Surrogate-model predictions

When F-43m indium arsenide (110) deposited on I4/mmm Ba2ZnN2 (001) is calculated with estimated r2SCAN+rVV10, the interfacial work of separation is 0.66 J/m^2. When Im-3m chromium (100) deposited on P6/mmm hafnium diboride (11-20) is calculated with estimated r2SCAN+rVV10, the interfacial work of separation is 4.23 J/m^2. We ran estimated r2SCAN+rVV10 on vanadium (110) on a B-terminated scandium diboride (0001) substrate (remark: this method has passed no lab check, and failed one on pairs that react) and found that its interfacial work of separation is 6.99 J/m^2. When I-42m NiSi3P4 (100) deposited on R-3c calcium carbonate (10-14) is calculated with estimated r2SCAN+rVV10, the interfacial work of separation is 0.28 J/m^2. When Fd-3m LiGa (111) deposited on P63/mmc titanium (10-10) is calculated with estimated r2SCAN+rVV10, the interfacial work of separation is 2.26 J/m^2. When Pnma Pt2Ge3 (100) deposited on Pm-3m YPt3 (100) is calculated with estimated r2SCAN+rVV10, the interfacial work of separation is 3.97 J/m^2. We ran estimated r2SCAN+rVV10 on P63/mmc nickel arsenide (10-11) deposited on Cmc21 molybdenum diphosphide (010) and found that its interfacial work of separation is 1.95 J/m^2. We ran estimated r2SCAN+rVV10 on Pm-3m PrCd (111) deposited on I4/mcm pentatungsten trisilicide (101) and found that its interfacial work of separation is 3.19 J/m^2. We ran estimated r2SCAN+rVV10 on Fm-3m cobalt (100) deposited on R-3m sodium yttrium sulfide (10-14) (remark: this method failed a lab check: work of separation) and found that its interfacial work of separation is 1.37 J/m^2. When Fm-3m gold (110) deposited on R-3m RbSmS2 (0001) is calculated with estimated r2SCAN+rVV10 (remark: this method failed a lab check: work of separation), the interfacial work of separation is 0.42 J/m^2. We ran estimated r2SCAN+rVV10 on Cmc21 molybdenum diphosphide (111) deposited on Fm-3m cobalt disilicide (111) and found that its interfacial work of separation is 2.28 J/m^2. We ran estimated r2SCAN+rVV10 on Fm-3m silver (110) deposited on Pnma distrontium germanide (010) (remark: this method failed a lab check: work of separation) and found that its interfacial work of separation is 1.7 J/m^2. When Cmcm BaPd (010) deposited on F-43m gallium antimonide (110) is calculated with estimated r2SCAN+rVV10 (remark: this method failed a lab check: work of separation), the interfacial work of separation is 1.02 J/m^2. We ran estimated r2SCAN+rVV10 on Pnma iridium monosilicide (010) deposited on Cmcm YGe (001) and found that its interfacial work of separation is 2.59 J/m^2. When Pm-3n niobium-tin (111) deposited on Fm-3m actinium dihydride (111) is calculated with estimated r2SCAN+rVV10, the interfacial work of separation is 2.22 J/m^2. We ran estimated r2SCAN+rVV10 on F-43m GaSb(100) on F-43m LiAlGe(110) and found that its interfacial work of separation is 0.81 J/m^2. We ran estimated r2SCAN+rVV10 on Cmcm CaAg (010) deposited on Cmcm scandium monogermanide (010) and found that its interfacial work of separation is 1.28 J/m^2. When Fd-3m YRh2(100) on Fm-3m Ag(100) is calculated with estimated r2SCAN+rVV10, the interfacial work of separation is 2.33 J/m^2. We ran estimated r2SCAN+rVV10 on P4/nmm lanthanum copper oxyselenide (102) deposited on Pm-3m cesium lead bromide (100) and found that its interfacial work of separation is 0.72 J/m^2. When Pnma titanium monosilicide (210) deposited on P4/mmm CoPt (100) is calculated with estimated r2SCAN+rVV10, the interfacial work of separation is 3.99 J/m^2. We ran estimated r2SCAN+rVV10 on I4/mcm cobalt distannide (110) deposited on C2/m magnesium molybdate (110) (remark: this method failed a lab check: work of separation) and found that its interfacial work of separation is 0.39 J/m^2. When Fm-3m niobium carbide (100) deposited on I41/amd dimolybdenum nitride (001) is calculated with estimated r2SCAN+rVV10, the interfacial work of separation is 2.63 J/m^2. We ran estimated r2SCAN+rVV10 on Pmmn Ag3Sn(001) on Cmcm TaB(010) and found that its interfacial work of separation is 3.35 J/m^2. When strontium (001) on a sodium fluoride (110) substrate is calculated with estimated r2SCAN+rVV10 (remark: this method failed a lab check: a work of adhesion's change between two substrates), the interfacial work of separation is 0.81 J/m^2.